1. Ti<sub>3</sub>Au/aluminum antimonide (110) Schottky contact: ML-r2SCAN with HSE06 band edges (remark: this method failed a lab check) barrier height Φ<sub>Bn</sub> 0.82 eV
2. AgGeO<sub>5</sub>Ta in No. 15: ML-DFT (r2SCAN) ion-clamped dielectric constant 4.31
3. PrTh<sub>3</sub> in No. 221, thorium–praseodymium anti-site defect pair, charge: 0: ML-DFT (r2SCAN) energy required to interchange two atoms on nearby lattice sites 0.01 eV
4. Cmcm zirconium monosilicide (001)/R-3m bismuth telluride (0001): ML-r2SCAN+rVV10 with HSE06 band edges (remark: this method failed a lab check) barrier height Φ<sub>Bn</sub> -0.77 eV
5. lutetium scandium oxide (LuScO<sub>3</sub>) in No. 185: ML-hybrid DFT (HSE06) ε<sub>s</sub> 15.2
6. iridium(001)/zircon-structured hafnium silicate (100) interface: ML-r2SCAN+rVV10 (remark: this method failed a lab check) interfacial cleavage energy 1.31 J/m2
7. rhodium(100)/monolayer zirconium diselenide contact: ML-r2SCAN+rVV10 with HSE06 band edges (remark: this method failed a lab check) barrier height Φ<sub>Bn</sub> 0.40 eV
8. Al3Ir on amorphous HfSiO4: ML-DFT (r2SCAN) (remark: a learned potential made the glass) unrelaxed work of separation 1.32 J/m2
9. tantalum(110)/X1 oxyorthosilicate-structured lanthanum oxyorthosilicate (−101) interface: ML-r2SCAN+rVV10 with HSE06 band edges barrier height Φ<sub>Bn</sub> 2.02 eV
10. Ga2GeTe in I-42d, (112) surface: ML-DFT (r2SCAN) E<sub>vac</sub> − E<sub>VBM</sub> 4.86 eV
11. lanthanum scandate/lead titanate interface (substrate: Ca<sub>0.5</sub>Pb<sub>0.5</sub>SnO<sub>3</sub>(001)): an ML model of a dielectric-dependent hybrid with spin–orbit coupling (remark: this method failed a lab check) valence-band offset (LaScO<sub>3</sub> minus PbTiO<sub>3</sub>) -1.13 eV
12. In<sub>3</sub>TaW<sub>12</sub>(212) in No. 47: ML-DFT (r2SCAN) E<sub>vac</sub> − E<sub>F</sub> 4.43 eV
13. AgTa<sub>0.75</sub>Nb<sub>0.25</sub>O<sub>3</sub>/SrTi<sub>0.75</sub>Ge<sub>0.25</sub>O<sub>3</sub> interface (substrate: NaTa<sub>0.25</sub>Nb<sub>0.75</sub>O<sub>3</sub>(001)): an ML model of a dielectric-dependent hybrid with spin–orbit coupling (remark: this method failed a lab check) conduction-band offset (SrTi<sub>0.75</sub>Ge<sub>0.25</sub>O<sub>3</sub> minus AgTa<sub>0.75</sub>Nb<sub>0.25</sub>O<sub>3</sub>) 0.26 eV
14. glassy Ga<sub>28.4</sub>Al<sub>11.6</sub>O<sub>60</sub>: ML-hybrid DFT (HSE06) (remark: a learned potential made the glass) estimated E<sub>g</sub> including tail states 4.33 eV
15. glassy Zr<sub>22.8</sub>Ba<sub>10.3</sub>Si<sub>3.7</sub>O<sub>63.2</sub>: ML-r2SCAN with HSE06's shift (remark: a learned potential made the glass; this method failed a lab check) estimated optical band gap E<sub>g</sub> from the Tauc plot 5.31 eV
16. Y<sub>3</sub>Pd/a-ZrO<sub>2</sub> stack: ML-DFT (r2SCAN) (remark: a learned potential made the glass) unrelaxed work of separation 4.43 J/m2